Values estimated by a neural network for possibly hypothetical materials.

AlAs/ZnS₁₋ₓTeₓ (x = 0.0625) heterostructure, (001) orientation, at the in-plane lattice constant of ZnS by ML-HSE06 + spin-orbit coupling (remark: this method failed a lab check) → valence band lineup (AlAs measured from ZnS₀.₉₃₇₅Te₀.₀₆₂₅) 0.9 eV
InₓAl₁₋ₓAs (x = 0.4375)/Al₀.₆₂₅Ga₀.₃₇₅As₀.₂₅Sb₀.₇₅ heterostructure, (001) orientation, at the in-plane lattice constant of InP by ML-HSE06 + spin-orbit coupling (remark: this method failed a lab check) → valence band lineup (In₀.₄₃₇₅Al₀.₅₆₂₅As measured from Al₀.₆₂₅Ga₀.₃₇₅As₀.₂₅Sb₀.₇₅) -0.7 eV
In₀.₇₅Al₀.₁₈₇₅Ga₀.₀₆₂₅P/Al₀.₈₁₂₅Ga₀.₁₈₇₅P₀.₂₅Sb₀.₇₅ heterostructure, (001) orientation, at the in-plane lattice constant of InP by ML-HSE06 + spin-orbit coupling (remark: this method failed a lab check) → valence band lineup (In₀.₇₅Al₀.₁₈₇₅Ga₀.₀₆₂₅P measured from Al₀.₈₁₂₅Ga₀.₁₈₇₅P₀.₂₅Sb₀.₇₅) -0.7 eV
InₓGa₁₋ₓAs (x = 0.6875)/In₀.₆₂₅Al₀.₀₆₂₅Ga₀.₃₁₂₅As heterostructure, (110) orientation, at the in-plane lattice constant of InP by ML-HSE06 + spin-orbit coupling (remark: this method failed a lab check) → valence band lineup (In₀.₆₈₇₅Ga₀.₃₁₂₅As measured from In₀.₆₂₅Al₀.₀₆₂₅Ga₀.₃₁₂₅As) 0.1 eV
InAs/InₓAl₁₋ₓP (x = 0.6875) heterostructure, (001) orientation, at the in-plane lattice constant of InP by ML-HSE06 + spin-orbit coupling (remark: this method failed a lab check) → valence band lineup (InAs measured from In₀.₆₈₇₅Al₀.₃₁₂₅P) 0.6 eV
InₓGa₁₋ₓAs (x = 0.3125)/ZnS₁₋ₓSeₓ (x = 0.125) heterostructure, (001) orientation, at the in-plane lattice constant of ZnS₀.₈₇₅Se₀.₁₂₅ by ML-HSE06 + spin-orbit coupling (remark: this method failed a lab check) → valence band lineup (In₀.₃₁₂₅Ga₀.₆₈₇₅As measured from ZnS₀.₈₇₅Se₀.₁₂₅) 1.8 eV
CdSe/In₀.₅Al₀.₅As₀.₇₅P₀.₂₅ heterostructure, (001) orientation, at the in-plane lattice constant of GaSb by ML-HSE06 + spin-orbit coupling (remark: this method failed a lab check) → valence band lineup (CdSe measured from In₀.₅Al₀.₅As₀.₇₅P₀.₂₅) -0.7 eV
In₀.₁₈₇₅Al₀.₅₆₂₅Ga₀.₂₅Sb/Al₀.₁₂₅Ga₀.₈₇₅As₀.₀₆₂₅Sb₀.₉₃₇₅ heterostructure, (001) orientation, at the in-plane lattice constant of InP by ML-HSE06 + spin-orbit coupling (remark: this method failed a lab check) → valence band lineup (In₀.₁₈₇₅Al₀.₅₆₂₅Ga₀.₂₅Sb measured from Al₀.₁₂₅Ga₀.₈₇₅As₀.₀₆₂₅Sb₀.₉₃₇₅) -0.1 eV
In₀.₁₂₅Al₀.₃₁₂₅Ga₀.₅₆₂₅N/InₓAl₁₋ₓN (x = 0.125) heterostructure, (0001) orientation, at the in-plane lattice constant of GaN by ML-HSE06 + spin-orbit coupling (remark: this method failed a lab check) → valence band lineup (In₀.₁₂₅Al₀.₃₁₂₅Ga₀.₅₆₂₅N measured from In₀.₁₂₅Al₀.₈₇₅N) 0.4 eV
Si₀.₅₉₃₇₅Ge₀.₃₄₃₇₅Sn₀.₀₆₂₅/Al₀.₁₈₇₅Ga₀.₈₁₂₅As₀.₆₂₅P₀.₃₇₅ heterostructure, (110) orientation, at the in-plane lattice constant of Ge by ML-HSE06 + spin-orbit coupling (remark: this method failed a lab check) → valence band lineup (Si₀.₅₉₃₇₅Ge₀.₃₄₃₇₅Sn₀.₀₆₂₅ measured from Al₀.₁₈₇₅Ga₀.₈₁₂₅As₀.₆₂₅P₀.₃₇₅) 0.4 eV
GaAs₁₋ₓSbₓ (x = 0.9375)/InₓGa₁₋ₓSb (x = 0.1875) heterostructure, (001) orientation, at the in-plane lattice constant of GaSb by ML-HSE06 + spin-orbit coupling (remark: this method failed a lab check) → valence band lineup (GaAs₀.₀₆₂₅Sb₀.₉₃₇₅ measured from In₀.₁₈₇₅Ga₀.₈₁₂₅Sb) -0.1 eV
InₓGa₁₋ₓAs (x = 0.5625)/GaSb heterostructure, (001) orientation, at the in-plane lattice constant of GaSb by ML-HSE06 + spin-orbit coupling (remark: this method failed a lab check) → valence band lineup (In₀.₅₆₂₅Ga₀.₄₃₇₅As measured from GaSb) -0.4 eV
GaAs₁₋ₓSbₓ (x = 0.5)/InₓAl₁₋ₓP (x = 0.625) heterostructure, (001) orientation, at the in-plane lattice constant of InP by ML-HSE06 + spin-orbit coupling (remark: this method failed a lab check) → valence band lineup (GaAs₀.₅Sb₀.₅ measured from In₀.₆₂₅Al₀.₃₇₅P) 0.9 eV
InₓGa₁₋ₓAs (x = 0.375)/AlAs₁₋ₓSbₓ (x = 0.125) heterostructure, (001) orientation, at the in-plane lattice constant of InP by ML-HSE06 + spin-orbit coupling (remark: this method failed a lab check) → valence band lineup (In₀.₃₇₅Ga₀.₆₂₅As measured from AlAs₀.₈₇₅Sb₀.₁₂₅) 0.3 eV
AlₓGa₁₋ₓAs (x = 0.375)/In₀.₀₆₂₅Al₀.₅Ga₀.₄₃₇₅As heterostructure, (110) orientation, at the in-plane lattice constant of InP by ML-HSE06 + spin-orbit coupling (remark: this method failed a lab check) → valence band lineup (Al₀.₃₇₅Ga₀.₆₂₅As measured from In₀.₀₆₂₅Al₀.₅Ga₀.₄₃₇₅As) 0.1 eV
AlₓGa₁₋ₓSb (x = 0.1875)/InₓAl₁₋ₓAs (x = 0.75) heterostructure, (001) orientation, at the in-plane lattice constant of AlSb by ML-HSE06 + spin-orbit coupling (remark: this method failed a lab check) → valence band lineup (Al₀.₁₈₇₅Ga₀.₈₁₂₅Sb measured from In₀.₇₅Al₀.₂₅As) 0.5 eV
InₓGa₁₋ₓAs (x = 0.3125)/InₓGa₁₋ₓAs (x = 0.6875) heterostructure, (001) orientation, at the in-plane lattice constant of In₀.₂₅Al₀.₇₅As by ML-HSE06 + spin-orbit coupling (remark: this method failed a lab check) → valence band lineup (In₀.₃₁₂₅Ga₀.₆₈₇₅As measured from In₀.₆₈₇₅Ga₀.₃₁₂₅As) -0.1 eV
GaAs/Zn₀.₅₆₂₅Cd₀.₃₁₂₅Mg₀.₁₂₅Se heterostructure, (001) orientation, at the in-plane lattice constant of InAs by ML-HSE06 + spin-orbit coupling (remark: this method failed a lab check) → valence band lineup (GaAs measured from Zn₀.₅₆₂₅Cd₀.₃₁₂₅Mg₀.₁₂₅Se) 1.0 eV
GaAs0.4375P0.5625/GaAs on ZnSe(001) by ML-HSE06 + spin-orbit coupling (remark: this method failed a lab check) → valence band lineup (GaAs₀.₄₃₇₅P₀.₅₆₂₅ measured from GaAs) -0.2 eV
GaN/CdₓZn₁₋ₓO (x = 0.1875) heterostructure, (101̄0) orientation, at the in-plane lattice constant of Al₀.₁₈₇₅Ga₀.₈₁₂₅N by ML-HSE06 + spin-orbit coupling (remark: this method failed a lab check) → valence band lineup (GaN measured from Cd₀.₁₈₇₅Zn₀.₈₁₂₅O) -0.2 eV
In0.0625Al0.9375Sb/GaSb on InAs(001) by ML-HSE06 + spin-orbit coupling (remark: this method failed a lab check) → valence band lineup (In₀.₀₆₂₅Al₀.₉₃₇₅Sb measured from GaSb) -0.4 eV
GaAs₁₋ₓPₓ (x = 0.375)/In₀.₁₈₇₅Al₀.₇₅Ga₀.₀₆₂₅P heterostructure, (001) orientation, at the in-plane lattice constant of InP by ML-HSE06 + spin-orbit coupling (remark: this method failed a lab check) → valence band lineup (GaAs₀.₆₂₅P₀.₃₇₅ measured from In₀.₁₈₇₅Al₀.₇₅Ga₀.₀₆₂₅P) 0.6 eV
InₓGa₁₋ₓAs (x = 0.1875)/GaAs₁₋ₓPₓ (x = 0.375) heterostructure, (001) orientation, at the in-plane lattice constant of Si₀.₅Ge₀.₅ by ML-HSE06 + spin-orbit coupling (remark: this method failed a lab check) → valence band lineup (In₀.₁₈₇₅Ga₀.₈₁₂₅As measured from GaAs₀.₆₂₅P₀.₃₇₅) 0.3 eV
Zn₀.₇₅Mg₀.₂₅S₀.₄₃₇₅Se₀.₅₆₂₅/Si₁₋ₓGeₓ (x = 0.40625) heterostructure, (001) orientation, at the in-plane lattice constant of Si₀.₂₅Ge₀.₇₅ by ML-HSE06 + spin-orbit coupling (remark: this method failed a lab check) → valence band lineup (Zn₀.₇₅Mg₀.₂₅S₀.₄₃₇₅Se₀.₅₆₂₅ measured from Si₀.₅₉₃₇₅Ge₀.₄₀₆₂₅) -1.5 eV
In0.1875Ga0.8125P/GaAs on GaAs(001) by ML-HSE06 + spin-orbit coupling (remark: this method failed a lab check) → valence band lineup (In₀.₁₈₇₅Ga₀.₈₁₂₅P measured from GaAs) -0.4 eV
InAs₁₋ₓPₓ (x = 0.3125)/Al₀.₆₂₅Ga₀.₃₇₅As₀.₂₅Sb₀.₇₅ heterostructure, (001) orientation, at the in-plane lattice constant of GaSb by ML-HSE06 + spin-orbit coupling (remark: this method failed a lab check) → valence band lineup (InAs₀.₆₈₇₅P₀.₃₁₂₅ measured from Al₀.₆₂₅Ga₀.₃₇₅As₀.₂₅Sb₀.₇₅) -0.3 eV
CdₓMg₁₋ₓTe (x = 0.5)/HgₓCd₁₋ₓTe (x = 0.125) heterostructure, (110) orientation, at the in-plane lattice constant of Zn₀.₅Mg₀.₅Te by ML-HSE06 + spin-orbit coupling (remark: this method failed a lab check) → valence band lineup (Cd₀.₅Mg₀.₅Te measured from Hg₀.₁₂₅Cd₀.₈₇₅Te) -0.5 eV
Hg0.0625Zn0.75Cd0.1875S0.75Te0.25/Si0.875Ge0.125 on AlAs0.875P0.125(001) by ML-HSE06 + spin-orbit coupling (remark: this method failed a lab check) → valence band lineup (Hg₀.₀₆₂₅Zn₀.₇₅Cd₀.₁₈₇₅S₀.₇₅Te₀.₂₅ measured from Si₀.₈₇₅Ge₀.₁₂₅) -0.6 eV
AlAs₁₋ₓPₓ (x = 0.125)/Al₀.₂₅Ga₀.₇₅As₀.₄₃₇₅P₀.₅₆₂₅ heterostructure, (001) orientation, at the in-plane lattice constant of GaAs by ML-HSE06 + spin-orbit coupling (remark: this method failed a lab check) → valence band lineup (AlAs₀.₈₇₅P₀.₁₂₅ measured from Al₀.₂₅Ga₀.₇₅As₀.₄₃₇₅P₀.₅₆₂₅) -0.3 eV
AlₓGa₁₋ₓN (x = 0.625)/MgₓZn₁₋ₓO (x = 0.1875) heterostructure, (0001) orientation, at the in-plane lattice constant of ZnO by ML-HSE06 + spin-orbit coupling (remark: this method failed a lab check) → valence band lineup (Al₀.₆₂₅Ga₀.₃₇₅N measured from Mg₀.₁₈₇₅Zn₀.₈₁₂₅O) -0.2 eV
In₀.₆₂₅Al₀.₃₇₅As₀.₆₈₇₅P₀.₃₁₂₅/Ge heterostructure, (001) orientation, at the in-plane lattice constant of Ge by ML-HSE06 + spin-orbit coupling (remark: this method failed a lab check) → valence band lineup (In₀.₆₂₅Al₀.₃₇₅As₀.₆₈₇₅P₀.₃₁₂₅ measured from Ge) -0.7 eV
GaAs0.25Sb0.75/Zn0.1875Cd0.8125S on Ge(110) by ML-HSE06 + spin-orbit coupling (remark: this method failed a lab check) → valence band lineup (GaAs₀.₂₅Sb₀.₇₅ measured from Zn₀.₁₈₇₅Cd₀.₈₁₂₅S) 2.2 eV